Formula  Space group  Case  Method  Remark  Result
CaYCo2C2  P-4m2  (001) surface  ML-DFT-r2SCAN  -  E$_{surf}$ 1.42 J m-2
Cu$_3$BaSbO$_5$  #186  -  ML-DFT-r2SCAN  -  E$_f$ -1.36 eV/atom
FeCrNaCsS$_4$  #123  -  ML-r2SCAN+rVV10  -  hole effective mass 2.09 m_0
RaO2  I4/mmm  (001) surface  ML-r2SCAN+rVV10  -  ionization potential 4.46 eV
Er$_3$Si$_5$/beryllium telluride (110) interface  -  -  ML-DFT-r2SCAN  -  areal energy density of the interface -0.17 J m-2
GaAs0.75P0.25/AlAs on AlAs0.75P0.25(001)  -  -  ML-HSE06 + spin-orbit coupling  this method failed a lab check  VBO (GaAs$_{0.75}$P$_{0.25}$ − AlAs) 0.47 eV
a-B$_{0.7}$Sr$_{0.3}$O$_{1.35}$ on gallium nitride  -  -  ML-r2SCAN with hybrid band edges  a learned potential made the glass; this method failed a lab check  conduction band discontinuity (B$_{0.7}$Sr$_{0.3}$O$_{1.35}$ relative to GaN) 3.09 eV
TaAu4Zn3  I4/mmm  (114) surface  an ML model of the study of adsorption in HSE06+D4 (starting from r2SCAN's structures)  -  CO adsorption energy (HSE06+D4) -1.94 eV
K$_2$Ca$_2$Co$_3$F$_{14}$ (potassium calcium cobalt fluoride)  #1  -  ML-r2SCAN+U  without LO-TO splitting  ω$_{max}$(Γ) 569 cm-1
TlAgSeO4  I-4  -  ML-DFT-HSE06  -  estimated band gap 4.11 eV
CaPdO$_3$ (calcium palladium oxide)  #11  (101) surface  ML-DFT-r2SCAN  -  ionization potential 5.09 eV
SrCaIrZn intermetallic  #160  (0001) surface  ML-r2SCAN+rVV10  -  workfunction 2.73 eV